Machine-learning estimates for real and hypothetical materials (not simulated directly):

ML-r²SCAN+rVV10 run on amorphous In46W26Sn16Hf12 oxide (remark: a learned potential made the glass) finished: formation energy = -2.17 eV/atom
ML-r²SCAN+rVV10 run on amorphous Zr54Hf38Ba8 oxynitride with 79% N (remark: a learned potential made the glass) finished: formation energy = -2.12 eV/atom
ML-r²SCAN+rVV10 run on Zn0.4Ga0.39Si0.21O1.405 glass (remark: a learned potential made the glass) finished: formation energy = -2.11 eV/atom
ML-r²SCAN+rVV10 run on amorphous La67Sr33 oxide (remark: a learned potential made the glass) finished: formation energy = -3.41 eV/atom
ML-r²SCAN+rVV10 run on amorphous Si63Ti22Mo15 oxynitride with 47% N (remark: a learned potential made the glass) finished: formation energy = -2.02 eV/atom
ML-r²SCAN+rVV10 run on Ge51Sc49 glass (remark: a learned potential made the glass) finished: formation energy = -0.60 eV/atom
ML-r²SCAN+rVV10 run on Zn0.61Ga0.16Si0.14Sn0.09O1.31 glass (remark: a learned potential made the glass) finished: formation energy = -1.91 eV/atom
ML-r²SCAN+rVV10 run on Ti0.29Al0.24P0.24Si0.23O2 glass (remark: a learned potential made the glass) finished: formation energy = -2.97 eV/atom
ML-r²SCAN+rVV10 run on In0.89Mg0.11O1.445 glass (remark: a learned potential made the glass) finished: formation energy = -1.87 eV/atom
ML-r²SCAN+rVV10 run on Hf0.78P0.22O2.11 glass (remark: a learned potential made the glass) finished: formation energy = -3.43 eV/atom
ML-r²SCAN+rVV10 run on La0.51Al0.49O1.5 glass (remark: a learned potential made the glass) finished: formation energy = -3.51 eV/atom
ML-r²SCAN+rVV10 run on Ge21Sb10Te69 glass (remark: a learned potential made the glass) finished: formation energy = 0.06 eV/atom